However they are worded, all statements below give machine-learned estimates of the named method's results, not calculations or measurements. Some random noise has been added.

Here the interfacial work of separation (both surfaces relaxed, impurity retained by the one that binds it more strongly) for an interface holding 9.1e14 atoms/cm² of S between Cr(110) and rock salt-type VC(001) (remark: this method has passed no lab check, and failed one on pairs that react) is given by ML-r2SCAN+rVV10 as 0.47 J/m2.
We report the ML-HSE06 binding energy (separated minus paired, all defects neutral) for La2O3 (P-3m1) containing Si on the La sublattice and interstitial Li as nearest neighbours as 0.1 eV.
The ML-HSE06 functional places the pair stabilization energy (energy saved by combining two neutral defects into a neutral complex) for the first-neighbour pair formed by Cd on the Sn sublattice and Sr substituting for Sn in SnO (P4/nmm) at 0.4 eV.
As for an interstitial Al atom and substitutional Sc on the Si site side by side in SiGe (F-43m) (remark: all defects neutral), the pair binding energy with ML-HSE06 comes out at 3.6 eV.
